CdIn$_2$GeAs$_4$ (I-42m, No. 121), $\mathrm{Li_{Cd}}$ defect; ML-DD-RSH-CAM (remark: further charges may be stable); transition level above valence band (0/-1) 0.00 eV
Eu(OH)Cl (P63mc); ML-r2SCAN meta-GGA; estimated band gap 0.55 eV
Hf$_3$Ir$_2$CuInSn$_2$ (Imm2, No. 44); ML-GW (G0W0 from r2SCAN); estimated band gap 0.86 eV
non-crystalline Ta$_{0.47}$Ti$_{0.4}$Nb$_{0.13}$O$_{2.3}$; ML-r2SCAN+rVV10 (remark: a learned potential made the glass); Young's modulus 96 GPa
non-crystalline Mg$_{0.59}$Ge$_{0.41}$O$_x$N$_y$ (N/(N+O) = 0.38); an ML model of a learned potential; density 3.47 g/cm³
In$_{0.3125}$Ga$_{0.6875}$As$_{0.25}$P$_{0.75}$/Hg$_{0.125}$Zn$_{0.875}$S$_{0.125}$Se$_{0.875}$, (001) orientation, at the in-plane lattice constant of Al$_{0.5}$Ga$_{0.5}$As; ML-HSE06+SOC (remark: this method failed a lab check); electron barrier from the first layer into the second -0.25 eV
Er2RhCCl5 (P-1); ML-r2SCAN+rVV10; mean electron mass 2.30 m_e
Pbcn Mo2C(111) on Im-3 IrSb3(110); ML-r2SCAN+rVV10 with HSE06 band edges (remark: this method failed a lab check); electron barrier 0.71 eV
Fm-3m BaO(100) on R-3c LaAlO3(11-20); ML-r2SCAN+rVV10 with HSE06 band edges; valence offset (film less substrate) 2.04 eV
a-BaO in contact with indium phosphide; ML-r2SCAN with hybrid band edges (remark: a learned potential made the glass; this method failed a lab check); electron barrier 1.54 eV
silicon/Ge$_{0.40625}$Si$_{0.59375}$, (001) orientation, at the in-plane lattice constant of Ge; ML-HSE06+SOC (remark: this method failed a lab check); electron barrier from the first layer into the second 0.34 eV
gamma-tantalum oxide nitride, $\mathrm{Cl_{i}}$ defect; an ML model of the study of a defect (r2SCAN, against HSE06's band edges) (remark: further charges may be stable); defect's formation energy in mid-gap, under the growth that favours it 2.72 eV